Values estimated by a neural network:

| crystal | space group | theory | valence-band density-of-states effective mass [mₑ] |
|---|---|---|---|
| BaAg2SnS4 | I222 | ML-r²SCAN+rVV10 | 0.46 |